Crystal, Method, Remark, Young modulus [GPa]
In0.65Ge0.18B0.17Ox glass, ML-r2SCAN+rVV10, a learned potential made the glass, 94
"Ca-Si-O-N glass (cation ratio Ca:Si = 55:45, N/(N+O) = 0.38)", ML-r2SCAN+rVV10, a learned potential made the glass, 97
"W–Zn–N glass (53 at.% W, 32 at.% Zn and 15 at.% N)", ML-DFT (r2SCAN), a learned potential made the glass; the modulus is about 15% above a fully relaxed glass's, 167
amorphous Ac71Al16Ti13 oxide, ML-r2SCAN+rVV10, a learned potential made the glass, 78
amorphous Ni38Ga28Si20Sn14 oxide, ML-r2SCAN+rVV10, a learned potential made the glass, 100
amorphous Fe71Ba29 oxide, ML-r2SCAN+rVV10, a learned potential made the glass, 60
"Co–Al–Ni glass (66 at.% Co, 17 at.% Al and 17 at.% Ni)", ML-DFT (r2SCAN), a learned potential made the glass; the modulus is about 15% above a fully relaxed glass's, 149
"In-Si-O-N glass (cation ratio In:Si = 76:24, N/(N+O) = 0.43)", ML-r2SCAN+rVV10, a learned potential made the glass, 113
"Bi–H glass (71 at.% Bi and 29 at.% H, ρ = 2.146 g/cm³)", ML-r2SCAN+rVV10, a learned potential made the glass, 38.6
"Ge–Te–Se glass (24 at.% Ge, 11 at.% Te and 65 at.% Se)", ML-r2SCAN+rVV10, a learned potential made the glass, 14.3
"Ag–Si–Sb glass (39 at.% Ag, 13 at.% Si and 48 at.% Sb)", ML-r2SCAN+rVV10, a learned potential made the glass, 44.1
amorphous Sb48Si20Te32, ML-r2SCAN+rVV10, a learned potential made the glass, 27.8
amorphous H55C19Si13O13 at 2.289 g/cm³, ML-r2SCAN+rVV10, a learned potential made the glass, 112
Hf0.56Sr0.36Ti0.08Ox glass, ML-r2SCAN+rVV10, a learned potential made the glass, 96
Ta0.55Zr0.45Ox glass, ML-r2SCAN+rVV10, a learned potential made the glass, 111
LaSrOx glass (La:Sr = 89:11), ML-r2SCAN+rVV10, a learned potential made the glass, 71
Ga glass (ρ = 3.464 g/cm³), ML-r2SCAN+rVV10, a learned potential made the glass, 168
amorphous Al55C20Ba20P5 oxide, ML-r2SCAN+rVV10, a learned potential made the glass, 67
"As–Te–Se glass (5 at.% As, 34 at.% Te and 61 at.% Se)", ML-r2SCAN+rVV10, a learned potential made the glass, 15.3
"Si-B-O-N glass (cation ratio Si:B = 77:23, N/(N+O) = 0.6)", ML-r2SCAN+rVV10, a learned potential made the glass, 163
Si0.64Ge0.2Ti0.1Ba0.06Ox glass, ML-r2SCAN+rVV10, a learned potential made the glass, 57
amorphous Ge57Ni43 oxynitride with 14% N, ML-r2SCAN+rVV10, a learned potential made the glass, 84
amorphous Fe80P12N8, ML-DFT (r2SCAN), a learned potential made the glass; the modulus is about 15% above a fully relaxed glass's, 146
NbTiSiOx glass (Nb:Ti:Si = 82:13:5), ML-r2SCAN+rVV10, a learned potential made the glass, 69